Note: every value here is a machine-learned estimate of the named method's result; none was calculated or measured. Some random noise has been added.

Note on the Cu/Si(110) heterointerface hosting the C_i defect (remark: an idealized interface): minimum segregation energy (interface minus semiconductor interior, at the most favourable site) with ML-estimated r2SCAN is about -0.87 eV.
Next is one lithium atom in an interstitial position in the interfacial region of NiSi (MnP type)/Ge(110) (remark: an idealized interface), where ML-estimated r2SCAN puts the interfacial segregation energy at -1.00 eV.
Estimated segregation energy (energy change on moving the dopant from inside the semiconductor to its most stable interface site) for the CoSi$_{2}$ (fluorite type)/Ge(110) heterointerface hosting substitutional arsenic (remark: an idealized interface) (ML-estimated r2SCAN): -1.1 eV.
If you need the dopant segregation energy for interstitial vanadium sitting between the Pd$_{5}$B$_{2}$ film and the Si(100) surface (remark: an idealized interface), ML-estimated r2SCAN gives -2.1 eV.
Within ML-estimated r2SCAN, the best-site segregation energy (interface minus semiconductor interior) for substitutional aluminum on the Si site at the interface of SiGe(100) with an overlayer of Ti$_{2}$Pd (remark: an idealized interface) comes to -0.78 eV.
The ML-estimated r2SCAN result for the interfacial dopant segregation energy of an interstitial titanium atom at the interface between ScGe and Ge(111) (remark: an idealized interface) is -1.8 eV.
Checked the ML-estimated r2SCAN best-site segregation energy (interface minus semiconductor interior) for boron on a host lattice site at the CaSi (CrB type)/Si(110) interface (remark: an idealized interface) and got about -0.34 eV.
